# Estimates from a network trained on simulations for possibly hypothetical materials

Cr2MgO4 (space group P2/c), H interstitial defect (H_i) by an ML model of the study of a defect (r2SCAN, against HSE06's band edges) (remark: further charges may be stable) → defect's formation energy in mid-gap, under the growth that favours it 1.78 eV